Tb3Os [Pnma] by ML-r2SCAN => bulk modulus 67 GPa
Ni2CoPtGe2 [P4mm] by ML-r2SCAN => bulk modulus 193 GPa